Estimated by a model fitted to DFT

With surrogate r²SCAN+rVV10, we obtain for the CuInSe$_{2}$(110)/Ca$_{3}$PN(110) interface a work of separation of 1 J m-2.
Calculations on the RbHoO$_{2}$(0001)/hexagonal BN(0001) interface with surrogate r²SCAN+rVV10 yield a work of separation of 0.2 J m-2.